Surrogate-model predictions (not simulated directly):

| Crystal | Space group | Method | Result |
|---|---|---|---|
| Co$_{6}$Ge$_{2}$P | P$\bar{6}$2m | ML-DFT (r2SCAN) | estimated energy band gap 0.0 eV |
| Ti$_{5}$Si$_{3}$ contact to InP(001) | - | ML-DFT (r2SCAN) | interfacial energy σ 0.0 J/m2 |